Learned estimates of DFT results.

We ran ML-r2SCANh on In₄MnMgS₈ (space group C2) (remark: without LO-TO splitting) and found that its highest-frequency Γ mode without LO–TO splitting is 359 1/cm. We ran ML-r2SCAN+U on W3Mo2O15 (space group R3c) (remark: without LO-TO splitting) and found that its highest-frequency Γ mode without LO–TO splitting is 1088 1/cm.